{"formula": "CaNbF6", "sg": "C2/m", "case": "(11-1) surface, from the bulk band edges", "xc": "ML-DFT-r2SCAN", "ionization potential [eV]": 4.6}
{"formula": "Na2SbSeS2", "sg": "Imm2", "case": "(010) surface, from the bulk band edges", "xc": "ML-DFT-r2SCAN", "ionization potential [eV]": 5.1}